rhombohedral Sc$_2$Pd$_3$Ge (space group R$\bar{3}$m) by ML-r²SCAN => interband ε2 (5 eV) 8.05
tetragonal Cu$_2$CdGeSe$_4$(001)/orthorhombic GeS(100) by ML-r2SCAN+rVV10 with HSE06 band edges => conduction offset (film less substrate) -0.67 eV